Estimated by a model fitted to DFT

P on Si's site next to interstitial C in α-quartz SiO2 (space group P3221) was studied in ML-predicted hybrid DFT (HSE06), where its binding energy (positive if they attract) (P_Si(+1) + C_i(-1) → P_Si–C_i(0)) equals 2.3 eV.